Estimates, from a fitted model

# ML-estimated atomic volume [Å³ per atom]; ML-estimated Young modulus [GPa]; ML-estimated bulk modulus [GPa]; ML-estimated heat conductivity [W/(m K)]
ZnFe<sub>2</sub>NaAs<sub>3</sub>S<sub>12</sub>: 22.7, 40.2, 29, 1.64
Sc2FeMn4Ge2: 14.91, 162, 110, 5.2
SrNGe: 19.50, 97, 67, 14.7
RbGd3O2NH2: 16.19, 109, 76, 1.93
RuCd<sub>4</sub>Nd (I4/mcm, no. 140): 21.6, 90, 79, 17.0
La2TaO2: 18.54, 143, 120, 13.3
B2Cu5S5: 15.48, 77, 70, 2.15
Eu<sub>2</sub>CuTe<sub>2</sub>W<sub>2</sub>O<sub>14</sub>: 13.64, 104, 80, 2.15
Dy<sub>3</sub>FS<sub>10</sub>Si<sub>3</sub>: 21.4, 71, 57, 1.19
Sr<sub>0.06</sub>Zr<sub>0.7</sub>Ti<sub>0.3</sub>Pb<sub>0.94</sub>O<sub>3</sub>: 13.92, 116, 100, 1.34
KCsGeF<sub>6</sub>: 17.28, 24.9, 22, 1.42
Hg<sub>0.04</sub>Zn<sub>0.96</sub>S: 20.0, 85, 76, 6.9
Cu<sub>3</sub>TeS<sub>3</sub>F: 18.45, 51, 58, 0.95
CrNaN<sub>3</sub> (C2/m, no. 12): 12.65, 86, 58, 6.2
Br<sub>3</sub>CdCsO<sub>6</sub> (R3, no. 146): 19.55, 30.3, 23, 0.84
Co<sub>16</sub>Zr<sub>3</sub>Er<sub>5</sub>As<sub>12</sub>: 14.76, 196, 150, 3.22
Ta<sub>3</sub>Zr<sub>2</sub>Na<sub>3</sub>Ge<sub>5</sub>O<sub>23</sub>: 13.94, 112, 90, 1.79
Sr15Rb3V9Te3O7: 26.6, 57, 45, 1.25
NdTe<sub>2</sub>IO<sub>5</sub>: 18.57, 58, 44, 1.24
InNa<sub>6</sub>Sb<sub>3</sub>: 30.3, 26.6, 23, 1.10
Si<sub>2</sub>FeN<sub>3</sub>Br: 14.12, 129, 80, 8.0
Er3Mg0.25Cd0.25SiS7: 20.7, 87, 74, 1.08
LiCBO: 9.11, 120, 58, 13.9
ScBaKSi<sub>3</sub>O<sub>9</sub>: 13.99, 119, 90, 2.03